Values estimated by a neural network for real and hypothetical materials (not first-principles results)

We ran ML-r²SCAN+rVV10 on Ta₃In₂GaSe₆ in P1̄ and found that its formation energy per atom is -0.71 eV per atom.